Surrogate-model predictions

Q: What does ML-estimated DFT-HSE06 give for Mo on In's site next to interstitial Cr in bixbyite In2O3 (Ia-3)?
A: The complex binding energy (Mo(In) (q = +3) + Cr(i) (q = +2) -> (Mo(In)–Cr(i)) (q = +5), energy released on pairing) is -1.93 eV.

Task: estimate the ML-DFT-HSE06 result for a Zr–P defect pair (Zr(Al)–P(N)) in wurtzite AlN (P63mc, No. 186).
Answer: complex binding energy (EF at the VBM, energy released on pairing) -0.82 eV

Q: What does ML-predicted DFT-HSE06 give for Ge on Sr's site next to Sn on Ti's site in tetragonal SrTiO3 (I4/mcm)?
A: The complex binding energy (Ge(Sr) (q = 0) + Sn(Ti) (q = 0) -> (Ge(Sr)–Sn(Ti)) (q = 0), energy released on pairing) is -0.01 eV.

Task: estimate the ML-estimated DFT-HSE06 result for a Co–Be defect pair (Co(i)–Be(Ti)) in rutile TiO2.
Answer: complex binding energy (neutral defects, energy released on pairing) 5.08 eV

Task: estimate the ML-predicted DFT-HSE06 result for a Fe–Ga defect pair (Fe(i)–Ga(Si)) in beta-Si3N4 (P63/m, No. 176).
Answer: complex binding energy (Ga(Si) (q = -1) + Fe(i) (q = +2) -> (Ga(Si)–Fe(i)) (q = +1), energy released on pairing) 1.65 eV

Task: estimate the ML-DFT-HSE06 result for N on Si's site next to interstitial Fe in diamond cubic Si (Fd-3m).
Answer: complex binding energy (EF at the CBM, energy released on pairing) 1.14 eV

Q: What does ML-estimated DFT-HSE06 give for Cu on B's site next to K on B's site in zinc-blende BN?
A: The complex binding energy (Cu(B) (q = -2) + K(B) (q = -2) -> (Cu(B)–K(B)) (q = -4), energy released on pairing) is -1.56 eV.

Q: What does ML-estimated DFT-HSE06 give for a F–B defect pair (F(i)–B(Ge)) in diamond-cubic Ge?
A: The complex binding energy (EF at midgap, energy released on pairing) is 0.21 eV.